Surrogate-model predictions

HfO2 (space group P21/c), interstitial Mn in charge state +1, monoclinic / estimated HSE06 / migration enthalpy 3.09 eV
θ-Al2O3, Nb on Al's site next to Si on Al's site / surrogate HSE06 / binding energy of the -1 complex 0.88 eV
4H-SiC (space group P63mc), Ge_C-Ge_Si pair / ML-estimated HSE06 / complex binding energy for total charge +1 -0.01 eV
β-Ga2O3, C_O-K_i complex / ML-HSE06 / binding energy of the pair in charge state +5 -1.43 eV